V4SnC2As (P-6m2) by ML-r²SCAN => K0 172 GPa
Mn4Zn7CoAg5Ru3 (Imm2) by ML-r²SCAN => K0 126 GPa